At the ML model of a dielectric-dependent hybrid + spin-orbit coupling level, the β-Al1.25In0.25Ga0.5O3/β-(AlxGa1−x)2O3 (x = 0.125) heterojunction on β-AlGaO3(010) (remark: this method failed a lab check) shows an electron barrier from the first layer into the second of -0.48 eV. According to an ML model of a dielectric-dependent hybrid + spin-orbit coupling, the β-Ga2O3/β-(AlxGa1−x)2O3 (x = 0.75) heterojunction on β-Ga2O3(010) (remark: this method failed a lab check) has an electron barrier from the first layer into the second of 1.46 eV. At the ML model of a dielectric-dependent hybrid + spin-orbit coupling level, the BaxSr1−xTiO3 (x = 0.5)/CaZrxTi1−xO3 (x = 0.5) heterojunction on SrTiO3(001) (remark: this method failed a lab check) shows an electron barrier from the first layer into the second of 0.95 eV. At the ML model of a dielectric-dependent hybrid + spin-orbit coupling level, the β-(AlxGa1−x)2O3 (x = 0.25)/β-AlxIn1−xGaO3 (x = 0.5) heterojunction on β-Al0.5Ga1.5O3(−201) (remark: this method failed a lab check) shows an electron barrier from the first layer into the second of -0.32 eV.